{"compound": "GaAs1−xPx (x = 0.4375)/Al0.0625Ga0.9375As0.375P0.625 heterostructure grown on GaAs(001)", "method": "ML-HSE06 + spin-orbit coupling", "remark": "this method failed a lab check", "hole barrier from the first layer into the second [eV]": 0.08}
{"compound": "a-HfO2 with a BaHf metal gate, interfacial oxygen 2 nm⁻²", "method": "ML-r²SCAN", "remark": "a learned potential made the glass", "unrelaxed work of separation [J/m²]": 2.71}
{"compound": "InxGa1−xAs (x = 0.75)/InAs1−xPx (x = 0.875) heterostructure grown on InP(001)", "method": "ML-HSE06 + spin-orbit coupling", "remark": "this method failed a lab check", "electron barrier from the first layer into the second [eV]": 0.37}
{"compound": "Au", "system": "isolated Ag solute atom", "method": "ML-r²SCAN", "heat of solution from its element [eV]": -0.20}
{"compound": "Sn3PS3", "space_group": "I4_132", "method": "ML-r²SCAN", "estimated band gap [eV]": 0.00}
{"compound": "Ca2IrSbN", "space_group": "P4/mmm", "method": "ML-r²SCAN+rVV10", "shear modulus [GPa]": 42.2}
{"compound": "BaN4", "space_group": "I4/mmm", "method": "ML-r²SCAN", "estimated band gap [eV]": 0.00}
{"compound": "Tl2Cd3MgO4(BO3)2", "space_group": "Pbam", "system": "(201) surface", "method": "ML-r²SCAN", "ionization energy [eV]": 5.91}
{"compound": "VAl5O10", "space_group": "P2_1/c", "method": "ML-HSE06", "estimated band gap [eV]": 3.40}
{"compound": "CdLu2Se2S2", "space_group": "R-3m", "system": "(0001) slab, from the bulk band edges", "method": "ML-r²SCAN+rVV10", "ionization energy [eV]": 6.52}
{"compound": "Mn4Fe3Re2SnGe2C3", "space_group": "P6_3/mcm", "method": "ML-PBEsol", "shear modulus [GPa]": 96}
{"compound": "GaAl2As3", "space_group": "Cc", "method": "ML-r²SCAN+rVV10", "remark": "without LO-TO splitting", "highest zone-center phonon [cm⁻¹]": 374}
{"compound": "AuAlSe2", "space_group": "C2", "system": "Au-on-Se antisite", "method": "ML-DD-RSH-CAM", "remark": "further charges may be stable", "transition level above valence band (+1/0) [eV]": 1.09}
{"compound": "amorphous Sr40Si33Al27 oxide", "method": "ML-r²SCAN", "remark": "a learned potential made the glass", "estimated gap with tail states [eV]": 4.17}
{"compound": "BaAl(BO3)F2", "space_group": "P-62c", "system": "(10-11) slab, from the bulk band edges", "method": "ML-HSE06", "ionization energy [eV]": 8.31}
{"compound": "SrB5O8(OH)·H2O", "space_group": "P2_1/c", "method": "ML-r²SCAN+rVV10", "hole mass [m_e]": 12.4}